Surrogate-model predictions

theta-Al2O3 (space group C2/m), W on Al's site next to W on Al's site by ML-hybrid DFT (HSE06) -> binding energy E_b (W_Al^{×} + W_Al^{•} ⇌ (W_Al-W_Al)^{•}, isolated defects minus complex) 0.57 eV
SiC (space group No. 186), diffusion of Si-site Sn via Si vacancies, 4H, charge state +1 by surrogate DFT (r2SCAN) -> migration barrier 6.53 eV
HfZrO4 (space group No. 7), vacancy–Na complex (V_Hf–Na_i), ordered arrangement of the alloy atoms by ML-hybrid DFT (HSE06) -> binding energy E_b (Fermi level at the host's own trapped hole's level, isolated defects minus complex) 1.73 eV